## ZnBi7Mo3F48 [R-3]
ML-r2SCAN+U+rVV10 results
normalized volume derivative of the magnetic moment, (V/M)(dM/dV): 0.01

## orthorhombic Ag2BaSe2 [No. 62], neutral Ba monovacancy, Ba-rich
ML-DFT-r2SCAN results
E_f (unrelaxed): 5.9 eV